These calculated values have been blurred a little, so none is exact

According to approximate HSE06, Mg replacing a Zr atom next to an Y atom occupying a Zr site in monoclinic ZrO2 (remark: the host may rearrange around Mg_Zr–Y_Zr(+1)) has a +1/0 level below the conduction band minimum of 4.18 eV. According to approximate r2SCAN, interstitially diffusing Pd carrying total charge +2 in CaF2 (fluorite-type, unpaired electrons: 2) (remark: r2SCAN's barrier changed by -0.37 eV from the smaller supercell to the larger, so it may not be converged in the cell's size) has a diffusion barrier (in all three dimensions) of 2.47 eV.